Approximate values from a learned model for known or invented materials (not calculations):

ML-r2SCAN+SOC gives CuOs₈H₁₆S₄Br [I4, tetragonal] a valence-band spin splitting of 41.33 meV.

ML-DFT-r2SCAN gives ScHfCo [Cmc21] a ħω_p,min of 1.74 eV.

ML-r2SCAN+rVV10 gives monoclinic HfS₃(001) on top of tetragonal PtS(101) a closest atomic contact across the interface of 2.46 angstrom.

ML-r2SCAN+rVV10 gives PAsTe3 [Pnma] (at 300 K) a median group velocity vg of the heat carriers of 1.31 km s⁻¹.

ML-r2SCAN+rVV10 gives Pa-3 PtP2(100) on Fd-3m ZnGa2O4(100) a closest atomic contact across the interface of 1.59 angstrom.

ML-r2SCAN+rVV10 gives C₁₀H₁₄MnN₈O₂ [P1̄, triclinic] an elastic stiffness constant C12 of 12 GPa.

ML-DFT-r2SCAN predicts that Nb₃Ta₂W₂ intermetallic [C2/m, monoclinic] has a Fermi-level density of states g(EF) in the presence of SOC of 0.99 per eV per atom.

ML-r2SCAN+rVV10 predicts that amorphous silicon barium zirconium oxide (Ba/(Si+Ba+Zr) = 0.33, Zr/(Si+Ba+Zr) = 0.17) (remark: a learned potential made the glass) has an average cation coordination number of 5.54.

ML-r2SCAN+rVV10 and r2SCAN gives N₂SAg₂ [C2/m, monoclinic] an ωLO,max of 1862 1/cm.

ML-DFT-r2SCAN gives TbCrC₂ (terbium chromium carbide) [Amm2, orthorhombic] a Poisson's ratio σ of 0.242.

ML-DFT-r2SCAN predicts that TmPO₄ [I4₁/amd, tetragonal] has a Frohlich constant for electrons of 2.19.

ML-DFT-r2SCAN predicts that Y₂NiSnSe₆ (yttrium nickel tin selenide) [Pmc2₁, orthorhombic] has a r2SCAN Eg w/o SOC of 0.41 eV.